# ML estimates for possibly hypothetical materials

formula, symmetry, system, functional, remark, result
Ca2Al3FeO8, Fd-3m, -, ML-HSE06, -, electronic dielectric constant 3.2
Sr2Zn7Ni2BiO14, No. 164, -, ML-r2SCAN+U, without LO-TO splitting, highest optical phonon frequency at Γ 659 cm⁻¹
Cu3GaAl2Se6, No. 5, Zn-for-Cu substitution, ML-HSE06, further charges may be stable, donor level (1+/0) above Ev 1.9 eV
"antimony-selenium-sulfur glass (6 at.% Sb, 34 at.% Se and 60 at.% S)", -, -, ML-r2SCAN, a learned potential made the glass, static relative permittivity 6.8